Values estimated by a neural network for known or invented materials (not first-principles results)

MgGe4Au5 (space group P321)
functional: ML-r²SCAN
plasma frequency: 4.8 eV

orthorhombic Mg8Pt2Au (space group Immm)
functional: ML-r²SCAN
plasma frequency: 5.6 eV

tetragonal Zr4InGe (space group P4/mcc)
functional: ML-r²SCAN
plasma frequency: 3.3 eV

orthorhombic Y2Cu5Bi (space group Cmcm)
functional: ML-r²SCAN
plasma frequency: 3.2 eV

monoclinic La2V2N5 (space group C2/m)
functional: ML-r²SCAN
plasma frequency: 1.8 eV

monoclinic Ba8N2S (space group C2/m)
functional: ML-r²SCAN
plasma energy in r2SCAN: 1.3 eV

TiTa4Zn8 (space group P2/m)
functional: ML-r²SCAN
plasma frequency: 3.3 eV

orthorhombic K6Pd2Ag (space group Pnnm)
functional: ML-r²SCAN
plasma frequency: 2.0 eV

hexagonal ScHf2Ni6 (space group P6/mmm)
functional: ML-r²SCAN
plasma frequency: 4.0 eV

rhombohedral Ca3TaNb3N8 (space group R-3m)
functional: ML-r²SCAN
plasma frequency: 3.6 eV

monoclinic Sr3LaEu2Al9Pd4 (space group P21)
functional: ML-r²SCAN
plasma frequency: 2.0 eV

Ca3Sc7Ge2 (space group R-3m)
functional: ML-r²SCAN
plasma frequency: 1.6 eV